A fitted model's guesses for materials that may not exist (not simulated directly):

Compound & Symmetry & Method & Estimated bandgap [eV] \\
\hline
SrSe & Fm-3m, No. 225 & ML-r²SCAN+rVV10 & 2.6 \\
Ni(AsH3)2Br2 & C2/m & ML-r²SCAN+U+rVV10 & 2.2 \\
V3HfFe & C2/m, No. 12 & ML-r2SCAN & 0.0 \\
Be7H5BrN4 & P-1 & ML-r²SCAN+rVV10 & 4.1 \\
LuMoO3 & Pnma, No. 62 & ML-r²SCAN+rVV10 & 1.6 \\
Cs4Ti2V2Cl13 & P-3m1, No. 164 & ML-r²SCAN+U+rVV10 & 1.0 \\
LaAl5P2 & Immm, No. 71 & ML-r2SCAN & 0.0 \\
CaPt2Al5 & Immm & ML-r2SCAN & 0.0 \\